formula & symmetry & method & remark & highest phonon wavenumber at q = 0 (without LO–TO splitting) [cm^-1] \\
\hline
BiFeO4 & P21/c & ML-DFT-r2SCAN & without LO-TO splitting & 677 \\